Estimates from a network trained on simulations (not simulated directly).

With ML-r2SCAN meta-GGA, we obtain for non-crystalline Te0.66Mg0.34O1.49N0.11 (remark: a learned potential made the glass) a predicted bandgap energy with band tails included of 2.45 eV. Calculations on BiInO3 (100)/TiSb2 (110) with ML-r2SCAN+rVV10 (remark: this method failed a lab check) yield a separation work of 2.12 J/m2. With ML-r2SCAN meta-GGA, we obtain for the (100) facet of potassium strontium phosphate (Pnma, #62) an ionization energy of 4.50 eV. With ML-r2SCAN meta-GGA, we obtain for non-crystalline SiO2-Ta2O5-MgO-Al2O3 (molar ratio 51.2:14.9:29.8:4.2) (remark: a learned potential made the glass) a predicted bandgap energy with band tails included of 3.96 eV. Calculations on InAs0.3125P0.6875/Al0.6875Ga0.3125As0.6875Sb0.3125 on InP(001) with ML-HSE06+SOC (remark: this method failed a lab check) yield a valence band offset of InAs0.3125P0.6875 with respect to Al0.6875Ga0.3125As0.6875Sb0.3125 of -0.27 eV. Calculations on Ba3Lu6O2N2Se6F2 (P-1, #2) with ML-r2SCAN+rVV10 yield a shear modulus of 40.0 GPa. Calculations on Ca2VO4 (calcium vanadium oxide) (P21/c, #14) with ML-r2SCAN+U yield an electron band mass of 11.9 m_0. Calculations on non-crystalline Ta0.76Sr0.24O0.9N0.83 with ML-r2SCAN+rVV10 (remark: a learned potential made the glass) yield an E_form of -2.26 eV atom⁻¹.